Output of a DFT surrogate for real and hypothetical materials

At the ML-r2SCAN+U+rVV10 level, the (011) surface plane of ZnP<sub>2</sub>O<sub>6</sub> (space group #2) shows an ionization potential of 8.80 eV.

According to ML-r2SCAN+rVV10, the (001) surface plane of LiMgPS<sub>4</sub> (space group #82) has an ionization potential of 6.55 eV.

At the ML-r²SCAN level, the (010) surface plane of LiYMgWN<sub>4</sub> (space group #7) shows an ionization potential of 4.28 eV.

According to ML-r²SCAN, the (001) surface plane of Sc<sub>2</sub>TiGa<sub>4</sub>GeO<sub>12</sub> (space group #4) has an ionization potential of 6.26 eV.

At the ML-r2SCAN+U+rVV10 level, the (1-12) surface plane of Ni<sub>2</sub>NbO<sub>5</sub> (space group #1) shows an ionization potential of 6.47 eV.

At the ML-r²SCAN level, the (100) surface plane of V<sub>3</sub>O<sub>7</sub>F (space group #35) shows an ionization potential of 8.36 eV.

According to ML-r²SCAN, the (101) surface plane of NaMn<sub>3</sub>FeO<sub>8</sub> (space group #4) has an ionization potential of 5.64 eV.

According to ML-r2SCAN+rVV10, the (100) surface plane of C<sub>9</sub>H<sub>8</sub>N<sub>4</sub> (space group #4) has an ionization potential of 5.40 eV.

According to ML-r2SCAN+U+rVV10, the (100) surface plane of LiGdUF<sub>8</sub> (space group #82) has an ionization potential of 6.44 eV.

According to ML-r²SCAN, the (150) surface of AgBeAlTe3 (space group Cc) has an ionization potential of 5.44 eV.

According to ML-r²SCAN, the (130) surface plane of ZnLu<sub>2</sub>O<sub>4</sub> (space group #63) has an ionization potential of 4.84 eV.

At the ML-r²SCAN level, the (110) surface of KSeBiUO7 (space group Ama2) shows an ionization potential of 6.08 eV.

At the ML-r²SCAN level, the (10-11) surface plane of γ-Ca<sub>3</sub>(PO<sub>4</sub>)<sub>2</sub> shows an ionization potential of 5.15 eV.

According to ML-r²SCAN, the (010) surface plane of La<sub>2</sub>N<sub>2</sub>Te (space group #15) has an ionization potential of 3.07 eV.

According to ML-r²SCAN, the (510) surface plane of CsTl<sub>3</sub>Se<sub>2</sub> (space group #12) has an ionization potential of 3.69 eV.

According to ML-r²SCAN, the (010) surface plane of K<sub>2</sub>Er<sub>2</sub>B<sub>2</sub>SeO<sub>10</sub> (space group #14) (remark: 4f levels left out) has an ionization potential of 4.98 eV.